Values estimated by a neural network for real and hypothetical materials (not simulated directly).

Na$_4$CaP$_2$(0001) surface in R$\bar{3}$m (from the bulk band edges) was studied in ML-r²SCAN+rVV10, where its E$_{vac}$ − E$_{CBM}$ equals 1.30 eV.
Within ML-DFT (r2SCAN), HBiCr$_2$O$_8$(10$\bar{1}$2) surface in P$\bar{3}$m1 (from the bulk band edges) is found to have an E$_{vac}$ − E$_{CBM}$ of 5.94 eV.